{"formula": "Ba21OSe6S8F12", "sg": "P31m, no. 157", "xc": "ML-r²SCAN", "bulk modulus [GPa]": 44.7}